Surrogate-model predictions

At the ML-predicted hybrid DFT (HSE06) level, Cl on O's site next to interstitial Co in hexagonal La2O3 [P-3m1] (remark: shallow levels aren't counted) shows a transition level ε(+1/+2) measured from the VBM of 3.95 eV.
At the estimated hybrid DFT (HSE06) level, a defect pair of interstitial C and interstitial Li (Cᵢ–Liᵢ) in diamond cubic elemental silicon [No. 227] (remark: shallow levels aren't counted) shows a transition level ε(-1/0) measured from the VBM of 1.05 eV.
According to estimated hybrid DFT (HSE06), a defect pair of a Mg substitutional on Ga and interstitial F (Mg(Ga)–Fᵢ) in cubic gallium monophosphide (remark: shallow levels aren't counted) has a transition level ε(-2/0) measured from the VBM of 0.86 eV.
According to estimated hybrid DFT (HSE06), La on Si's site next to N on O's site in HfSiO4 [I41/amd] (remark: shallow levels aren't counted) has a transition level ε(+1/+2) measured from the VBM of 1.75 eV.
At the ML-estimated hybrid DFT (HSE06) level, I on O's site next to N on O's site in monoclinic HfO2 [P21/c] (remark: shallow levels aren't counted) shows a transition level ε(+4/+6) measured from the VBM of 0.74 eV.
According to surrogate hybrid DFT (HSE06), a defect pair of a S substitutional on O and interstitial Be (S(O)–Beᵢ) in α-aluminum(III) oxide [No. 167] (remark: shallow levels aren't counted) has a transition level ε(+2/+4) measured from the VBM of 0.94 eV.
According to ML-hybrid DFT (HSE06), a defect pair of a Mo substitutional on Ga and interstitial H (Mo(Ga)–Hᵢ) in β-gallium sesquioxide [No. 12] (remark: shallow levels aren't counted) has a transition level ε(+3/+4) measured from the VBM of 1.08 eV.
According to ML-hybrid DFT (HSE06), Ni on Sc's site next to a vacancy of O in cubic Sc2O3 [Ia-3] (remark: shallow levels aren't counted) has a transition level ε(-1/0) measured from the VBM of 4.21 eV.